Surrogate-model predictions

Task: estimate the ML-estimated HSE06 result for a Mg_Hf substitution next to Ni replacing a Hf atom in HfO2 (space group Pca21).
Answer: neutral complex dissociation energy 1.36 eV

Q: What does surrogate HSE06 give for Sb on Zr's site next to interstitial Cl in monoclinic ZrO2?
A: The complex binding energy with E_F at mid-gap is 0.16 eV.